Properties predicted by machine learning for possibly hypothetical materials

Compound & Symmetry & Functional & Bulk modulus under hydrostatic loading [GPa] \\
\hline
SrTi₃Cd₃O₁₀ & P4̄ & ML-r2SCAN & 168 \\
Sm₂Ni₂TeS & P4/mmm & ML-r2SCAN & 91 \\